ML estimates for materials that may not exist

Calculations on a neutral vacant beryllium site in BeMnY₂C₄ (space group C2/m, No. 12) (Be-rich) with ML-r2SCAN yield an unrelaxed formation energy E_f of 2.21 eV.
With ML-r2SCAN, we obtain for a neutral vacant carbon site in NbC (space group Cmcm, No. 63) (C-rich) an unrelaxed formation energy E_f of 0.84 eV.
Calculations on a neutral vacant titanium site in RhTi (space group Cmmm, No. 65) (Ti-rich) with ML-r2SCAN yield an unrelaxed formation energy E_f of 2.40 eV.
Calculations on a neutral vacant sulfur site in ZnBaOS (space group Cmcm, No. 63) (S-rich) with ML-r2SCAN yield an unrelaxed formation energy E_f of 4.32 eV.
Calculations on a neutral vacant thallium site in Au₄Tl₂Se₃ (space group Pmmn, No. 59) (Tl-rich) with ML-r2SCAN yield an unrelaxed formation energy E_f of 1.44 eV.
With ML-r2SCAN, we obtain for a neutral Te vacancy in Y4GaCTe (space group Cmcm) (Te-rich) an unrelaxed formation energy E_f of 4.27 eV.
Calculations on a neutral B vacancy in H2InBSe4 (space group P1) (B-rich) with ML-r2SCAN yield an unrelaxed formation energy E_f of 3.64 eV.
With ML-r2SCAN, we obtain for a neutral vacant nitrogen site in AgCa₂N (space group Cmcm, No. 63) (N-rich) an unrelaxed formation energy E_f of 2.51 eV.
Calculations on a neutral vacant nickel site in NiSrBa (space group P2₁/m, No. 11) (Ni-rich) with ML-r2SCAN yield an unrelaxed formation energy E_f of 0.84 eV.
With ML-r2SCAN, we obtain for a neutral vacant germanium site in La₇Ge₈Te (space group P6̄2m, No. 189) (Ge-rich) an unrelaxed formation energy E_f of 1.03 eV.
With ML-r2SCAN, we obtain for a neutral vacant oxygen site in Y₃Pr₃SiO₁₂ (space group R3̄, No. 148) (O-rich) an unrelaxed formation energy E_f of 1.49 eV.
Calculations on a neutral N vacancy in Ba3Al2N4 (space group C2/c) (N-rich) with ML-r2SCAN yield an unrelaxed formation energy E_f of 4.00 eV.
With ML-r2SCAN, we obtain for a neutral vacant oxygen site in monoclinic LuOF (O-rich) an unrelaxed formation energy E_f of 7.3 eV.
With ML-r2SCAN, we obtain for a neutral vacant strontium site in IrSr₃ (space group Pnma, No. 62) (Sr-rich) an unrelaxed formation energy E_f of 2.06 eV.
With ML-r2SCAN, we obtain for a neutral vacant aluminum site in Al₄SiP₂O₁₃ (space group P3₂21, No. 154) (Al-rich) an unrelaxed formation energy E_f of 14.9 eV.
With ML-r2SCAN, we obtain for a neutral vacant oxygen site in NbLaSr₂O₆ (space group P2₁/c, No. 14) (O-rich) an unrelaxed formation energy E_f of 6.9 eV.
With ML-r2SCAN, we obtain for a neutral vacant manganese site in InMnBi₂O₆ (space group P1, No. 1) (Mn-rich) an unrelaxed formation energy E_f of 8.3 eV.
With ML-r2SCAN, we obtain for a neutral vacant cobalt site in Co₂Ga (space group P6₃/mmc, No. 194) (Co-rich) an unrelaxed formation energy E_f of 0.91 eV.
With ML-r2SCAN+rVV10, we obtain for a neutral vacant aluminum site in AlAuSr (space group P6₃/mmc, No. 194) (Al-rich) an unrelaxed formation energy E_f of 1.15 eV.
With ML-r2SCAN, we obtain for a neutral vacant tantalum site in Ta₃HfC₄ (space group Pm3̄m, No. 221) (Ta-rich) an unrelaxed formation energy E_f of 5.13 eV.
Calculations on a neutral vacant rubidium site in Rb₂W₃O₁₂Se (space group P31c, No. 159) (Rb-rich) with ML-r2SCAN yield an unrelaxed formation energy E_f of 6.1 eV.
Calculations on a neutral vacant titanium site in TiO₂ (space group P4₂/mnm, No. 136) (Ti-rich) with ML-r2SCAN yield an unrelaxed formation energy E_f of 17.4 eV.
With ML-r2SCAN, we obtain for a neutral vacant oxygen site in Cu₂Lu₂O₅ (space group Pna2₁, No. 33) (O-rich) an unrelaxed formation energy E_f of 3.98 eV.
With ML-r2SCAN, we obtain for a neutral P vacancy in MnPt5P (space group P4/mmm) (P-rich) an unrelaxed formation energy E_f of 3.55 eV.